compound, space group, system, functional, remark, result
KBaInP2, Pbcm, indium vacancy defect, ML-HSE06, further charges may be stable, transition level ε(0/-) measured from the VBM 1.00 eV
Fd-3m Bi2Ir2O7(100) on P2/c MgWO4(11-1), -, -, ML-r2SCAN+rVV10 with HSE06 band edges, this method failed a lab check, ΦBn 1.31 eV
crystalline Hf3MgN4 on amorphous ZrO2 with 7 O/nm² between them, -, -, ML-r²SCAN, a learned potential made the glass; this method failed a lab check, gate electrode EWF 4.03 eV
Ca2Be(SO4)F4, Amm2, (100) face, ML-RPBE, -, Ead of H using RPBE 1.64 eV
Ca on ZnS(110), -, -, ML-r²SCAN, -, interface energy E_int -4.90 J/m²
(Ta2O5)0.613(ZnO)0.319(In2O3)0.067 glass, -, -, ML-r2SCAN+rVV10, a learned potential made the glass, ρ 7.44 g/cm3
Sr3Co2O4Cl2, I4/mmm, -, ML-HSE06, -, electronic dielectric constant 3.83
K2Au2Zn, I4/mmm, -, ML-r²SCAN, -, elastic shear modulus 11.2 GPa
ZrRhSi, Cc, -, "ML-r2SCAN, from the Fermi surface", -, average Drude plasma frequency 2.21 eV
Y3HfZr2N6, C2/m, "Y–Hf antisite pair, charge: 0", ML-r²SCAN, -, formation energy of a pair of neighbouring anti-site defects -0.09 eV
K2Li2HfSe4, C2/m, lithium vacancy defect, ML-r2SCAN+rVV10 with HSE06 band edges, further charges may be stable, transition level ε(+/0) measured from the VBM 0.14 eV
cubic calcium fluoride, -, substitutional sulfur on the fluorine site, ML-r2SCAN with HSE06 band edges, further charges may be stable, transition level ε(+/0) measured from the VBM 3.70 eV
monolayer ZrS2 on TaN(100), -, -, ML-r2SCAN+rVV10 with HSE06 band edges, this method failed a lab check, ΦBn 0.36 eV
Mn9Al6Zn5Rh20, P4/mbm, -, ML-r²SCAN, -, E_form -0.69 eV/atom
LiTiW3Si8N16, R3m, (11-20) face, ML-r²SCAN, -, vacuum work function 4.79 eV
Li2Ir3Ge3, Cmcm, (101) surface, ML-r2SCAN+rVV10, -, vacuum work function 4.17 eV
Ca16Sn7SiS32, P1, -, ML-r²SCAN, -, optical dielectric constant calculated with r2SCAN 5.10
TiSn7O16, Immm, substitutional antimony on the tin site, ML-DD-RSH-CAM, further charges may be stable, transition level ε(+/0) measured from the VBM 3.79 eV
CdS (0001) contacted by Pt5Ga3, -, -, ML-r²SCAN, -, interface energy E_int 0.79 J/m²
Pt(H) alloy at 600 K, -, -, ML-r²SCAN, -, ΔG_seg at grain boundaries -0.14 eV
RaSeO4, Pnma, -, ML-r²SCAN, -, effective mass of a hole (m*h) 6.5 mₑ
Ca5NbN5, Pbcm, "Ca_i diffusion, ion charge: 2, path: the easiest", ML-HSE06 on a learned potential's paths, -, E_mig 0.42 eV
Ti2Ga2N, R-3m, (0001) surface, ML-r²SCAN, -, surface formation energy 1.10 J/m²
(Y2O3)0.329(SiO2)0.601(Ta2O5)0.07 glass, -, -, ML-r²SCAN, a learned potential made the glass, estimated gap with tail states 4.32 eV